trigonal ScInMgF₆ in P312
functional: ML-r²SCAN
maximum longitudinal piezoelectric voltage coefficient g33*: 62 mV m/N

orthorhombic In₂CdP₂Te in Imm2
functional: ML-r2SCAN+rVV10 and r2SCAN
maximum longitudinal piezoelectric voltage coefficient g33*: 15 mV m/N

Ag2SiTe2S in Cmc21
functional: ML-r2SCAN+rVV10 and r2SCAN
maximum longitudinal piezoelectric voltage coefficient g33*: 48 mV m/N

rhombohedral RaGeO₃ in R3m
functional: ML-r²SCAN
maximum longitudinal piezoelectric voltage coefficient g33*: 70 mV m/N

orthorhombic Ga₂FeN₃ in Cmc2₁
functional: ML-r²SCAN
maximum longitudinal piezoelectric voltage coefficient g33*: 21 mV m/N

trigonal AlSi₄As in P3m1
functional: ML-r2SCAN+rVV10 and r2SCAN
maximum longitudinal piezoelectric voltage coefficient g33*: 2 mV m/N

tetragonal LaBiAs₂O₈ in I-4m2
functional: ML-r²SCAN
maximum longitudinal piezoelectric voltage coefficient g33*: 60 mV m/N

rhombohedral Al₂BaAs₂O₇ in R32
functional: ML-r²SCAN
maximum longitudinal piezoelectric voltage coefficient g33*: 73 mV m/N

orthorhombic HfBiS₄ in Pnc2
functional: ML-r2SCAN+U and HSE06
maximum longitudinal piezoelectric voltage coefficient g33*: 55 mV m/N

triclinic Cu₂BaSiSeS₃ in P1
functional: ML-r²SCAN
maximum longitudinal piezoelectric voltage coefficient g33*: 137 mV m/N

Al7GaN8 in Pca21
functional: ML-r²SCAN
maximum longitudinal piezoelectric voltage coefficient g33*: 50 mV m/N

trigonal VNbSrSe₆ in P3
functional: ML-r²SCAN
maximum longitudinal piezoelectric voltage coefficient g33*: 121 mV m/N

monoclinic Nb₃YO₉ in C2
functional: ML-r²SCAN
maximum longitudinal piezoelectric voltage coefficient g33*: 92 mV m/N

orthorhombic Ag₂GeTe₂Se in Cmc2₁
functional: ML-r2SCAN+rVV10 and r2SCAN
maximum longitudinal piezoelectric voltage coefficient g33*: 34 mV m/N

monoclinic Ge₂P₂S₆ in Pc
functional: ML-r2SCAN+rVV10 and r2SCAN
maximum longitudinal piezoelectric voltage coefficient g33*: 297 mV m/N

tetragonal ScKSi₄S₁₀ in I-42d
functional: ML-r2SCAN+rVV10 and r2SCAN
maximum longitudinal piezoelectric voltage coefficient g33*: 50 mV m/N

LiPN2 in I-42d
functional: ML-r²SCAN
maximum longitudinal piezoelectric voltage coefficient g33*: 29 mV m/N

HgZnSe2 in I-42d
functional: ML-r2SCAN+rVV10 and r2SCAN
maximum longitudinal piezoelectric voltage coefficient g33*: 32 mV m/N

triclinic TePS₂ in P1
functional: ML-r2SCAN+rVV10 and r2SCAN
maximum longitudinal piezoelectric voltage coefficient g33*: 296 mV m/N

tetragonal SnMgBaF₆ in I4
functional: ML-r²SCAN
maximum longitudinal piezoelectric voltage coefficient g33*: 140 mV m/N

hexagonal MnLa₄OSe₆ in P6₃mc
functional: ML-r2SCAN and PBEsol+U
maximum longitudinal piezoelectric voltage coefficient g33*: 44 mV m/N

rhombohedral Zn₂BiSbO₆ in R3
functional: ML-r²SCAN
maximum longitudinal piezoelectric voltage coefficient g33*: 68 mV m/N

triclinic AlGaMgS₂Se₂ in P1
functional: ML-r2SCAN+rVV10 and r2SCAN
maximum longitudinal piezoelectric voltage coefficient g33*: 59 mV m/N

orthorhombic Fe₂CoS₃ in Imm2
functional: ML-r2SCAN+rVV10 and r2SCAN
maximum longitudinal piezoelectric voltage coefficient g33*: 32 mV m/N